the cesium yttrium bismuth telluride Cs5YBi4Te10 (C2/m) was studied in ML-r²SCAN+rVV10, where its m_e* equals 0.3 m_0.

Ca3Cu4Si4 (Immm) was studied in ML-DFT (r2SCAN), where its plasma frequency equals 4.4 eV.

Within ML-r²SCAN+rVV10 with HSE06 band edges, monolayer MoSi2N4 on ZrC(100) (remark: this method failed a lab check) is found to have a φ_Bn of 0.2 eV.

the Mo3V–alumina interface was studied in ML-DFT (r2SCAN) (remark: a learned potential made the glass; this method failed a lab check), where its effective work function (EWF) equals 4.0 eV.